Q: What does ML-r²SCAN give for the Sn3Pt–amorphous hafnium oxide interface, interfacial oxygen 4.5 nm⁻² (remark: a learned potential made the glass; this method failed a lab check)?
A: The gate electrode EWF is 4.81 eV.

Q: What does ML-r²SCAN give for the crystalline tantalum nitride–amorphous zirconia interface (remark: a learned potential made the glass; this method failed a lab check)?
A: The gate electrode EWF is 4.34 eV.

Q: What does ML-r2SCAN+rVV10 give for Ama2 Sr2SnS4(100) on P-6m2 NbN(10-10) (remark: this method failed a lab check)?
A: The ideal work of separation (W_sep) is 0.50 J/m^2.

Q: What does ML-HSE give for phosphorus-site sulfur (S_P) in GaP [F-43m, #216] (remark: further charges may be stable)?
A: The ε(-1/0) − E_v is 2.28 eV.

Task: estimate the ML-LDA result for Zr7Co7Ru [P6/mmm, #191].
Answer: B_0 182 GPa

Task: estimate the ML-HSE06 on a learned potential's paths result for interstitial beryllium diffusion in ordered BeGeAs0.5P1.5 [C2, #5] (ion charge: 2, path: the easiest).
Answer: migration energy 0.51 eV

Task: estimate the ML-r2SCAN+rVV10 result for the (20-1) surface of Nb2PdSe6 [C2/m].
Answer: E_vac − E_F 5.39 eV

Task: estimate the ML-r²SCAN result for a pair of Pm_Au and Au_Pm antisite defects in PmAuHg [P63/mmc, #194] (charge: 0).
Answer: site-exchange energy for two neighboring atoms 2.58 eV

Task: estimate the ML-HSE result for silicon yttrium lanthanum oxynitride glass (Si0.9Y0.06La0.04O1.016N0.623) (remark: a learned potential made the glass).
Answer: estimated band gap E_g including band-tail states 4.45 eV

Q: What does ML-HSE06 with spin–orbit coupling give for an In0.6875Al0.3125As0.625P0.375/InAlP (In fraction 0.75) heterostructure (substrate: InP(001)) (remark: this method failed a lab check)?
A: The valence band offset of In0.6875Al0.3125As0.625P0.375 with respect to In0.75Al0.25P is 0.20 eV.

Task: estimate the ML-HSEsol result for Ga2AlP3 [C2, #5] (remark: without LO-TO splitting).
Answer: highest-frequency Γ mode without LO–TO splitting 446 cm⁻¹

Q: What does ML-r²SCAN give for Y2Ga2Pt3Se6O6 [P-1]?
A: The direction-averaged coefficient of linear thermal expansion (CLTE) at 300 K is 6.7 ×10⁻⁶ K⁻¹.

Q: What does ML-r2SCAN+rVV10 give for CuS3Cl [Pmna, #53]?
A: The κ_L (avg., isotopically pure, 300 K, r2SCAN-BTE) is 1.33 W m⁻¹ K⁻¹.

Task: estimate the ML-r²SCAN result for Y3Mg3ZnBiO10 [C2221, #20].
Answer: static k value 24.0

Task: estimate the ML-HSE result for Nb on W's site in Na3Ag3W2O6F6 [R-3] (remark: further charges may be stable).
Answer: ε(0/+1) − E_v 0.40 eV

Q: What does ML-r²SCAN give for boron silicon aluminum oxynitride glass (B0.63Si0.19Al0.18O0.638N0.638) (remark: a learned potential made the glass)?
A: The dielectric constant κ (static) is 5.55.

Task: estimate the ML-r²SCAN result for a TiPdGe/silicon (111) Schottky contact, with Bi segregation.
Answer: areal energy density of the interface 0.80 J/m^2

Task: estimate the ML-r2SCAN+rVV10 with HSE06 band edges result for P21/c arsenic triselenide (010)/R-3m barium hexafluorotitanate (01-12).
Answer: valence band offset of As2Se3 with respect to BaTiF6 4.68 eV

Task: estimate the ML-HSE result for Si16OS31 [C2, #5].
Answer: estimated energy gap 3.71 eV

Task: estimate the ML-r²SCAN result for the ordered Zn0.5Mg0.5S(010) surface [Pmc21, #26].
Answer: IP 6.69 eV

Task: estimate the ML-r²SCAN result for MnBeBi8S16 [F-43m, #216].
Answer: shear modulus μ 11.9 GPa

Q: What does ML-r²SCAN give for the NdPt2AlP(112) surface [P4/nmm, #129]?
A: The surface energy σ is 1.18 J/m^2.

Q: What does ML-r²SCAN give for the Sc2Ti3Ge4(021) surface [Pnma, #62]?
A: The surface energy σ is 1.72 J/m^2.

Q: What does ML-r2SCAN+rVV10 give for the Im-3m tungsten (110)/P-6m2 LiPd (10-10) interface (remark: this method failed a lab check)?
A: The ideal work of separation (W_sep) is 4.12 J/m^2.